Every entry in this file is a machine-learned estimate of what the listed functional would return, not a calculated or measured result. Some random noise has been added.

Estimated HSE06 hybrid DFT pairing energy (energy released on pairing) for neutral pair from neutral constituents for Pd on Ge's site next to interstitial Zr in zinc-blende SiGe (F-43m, an ordered alloy): about 2.3 eV.
Result for Se substituting for Ge at an interface site in the PtGa2/Ge(111) stack (remark: an idealized interface), estimated r2SCAN meta-GGA level, segregation energy (energy change on moving the dopant from inside the semiconductor to its most stable interface site): -2.1 eV.
When a complex of an indium dopant on a beryllium site and an oxygen self-interstitial in bromellite (BeO) is treated with estimated HSE06 hybrid DFT, the E_b (positive means attraction) for neutral pair from neutral constituents is 5.6 eV.
At the estimated r2SCAN meta-GGA level, the segregation energy (dopant energy at the best interface site minus that inside the semiconductor) for IrSi on SiGe(001) with the N-on-Si substitution at the interface (remark: an idealized interface) is -1.7 eV.
Method: estimated HSE06 hybrid DFT; property: Eb (energy released on pairing) for neutral pair from neutral constituents; structure: the nitrogen–carbon complex (N_i–C_Si) in Si-I; value: 1.2 eV.
Using estimated HSE06 hybrid DFT, we find that the E_b (positive = bound) for neutral defects for substitutional Zn next to an interstitial F atom (Zn(Si)–F(i)) in diamond cubic Si (Fd-3m) is 2.00 eV.
The binding energy (positive if they attract) (between neutral defects) obtained with estimated HSE06 hybrid DFT for the vacancy–Pd complex (V(O)–Pd(Be)) in wurtzite beryllium oxide (P63mc) is 3.87 eV.
Within the estimated HSE06 hybrid DFT approximation, the binding energy (positive if they attract) (between neutral defects) for interstitial Nb next to interstitial Ta in ceria (CeO2) (Fm-3m) takes the value 0.2 eV.
The short answer is that the estimated r2SCAN meta-GGA bulk-to-interface segregation energy for one C atom in an interstitial position sitting between the LaB6 film and the Si(001) surface (remark: an idealized interface) is -2.25 eV.
The estimated HSE06 hybrid DFT prediction for the full dissociation energy (cost of separating the cluster into a vacancy and individual dopants, all neutral) of a vacancy whose nearest neighbours include two C and two In in diamond cubic Si (Fd-3m) is 3.8 eV.
As for Tl(0001) bonded to TaN-terminated ε-TaN-structured TaN(11-21) with Mg at a dose of 1.9e14 cm^-2 in between (remark: this method has passed no lab check, and failed one on pairs that react), the relaxed work of adhesion with estimated r²SCAN+rVV10 comes out at 1.4 J/m2.
For the O_{i}–F_{i} pair in cubic GaAs, estimated HSE06 hybrid DFT gives the E_bind for neutral pair from neutral constituents (positive = bound) as 1.0 eV.
If estimated HSE06 hybrid DFT is used for a substitutional La impurity complexed with a substitutional Re impurity in diamond cubic silicon (Fd-3m), the resulting binding energy (positive if they attract) (between neutral defects) is 2.6 eV.
Within the estimated r²SCAN+rVV10 approximation, the work of separation for a layer of Os(0001) on a substrate of B-terminated TiB2(0001) with 7.2e14 B atoms per square centimetre sandwiched between them (remark: this method has passed no lab check, and failed one on pairs that react) takes the value 3.50 J/m2.
We report the estimated r²SCAN+rVV10 work of separation (relaxed, with the impurity staying on whichever surface gives the lower energy) for the In(101)-on-tetragonal zirconia-structured HfO2(101) interface carrying 1.2e15 atoms/cm² of F (remark: this method failed a lab check: a work of adhesion's change between two substrates) as 1.33 J/m2.
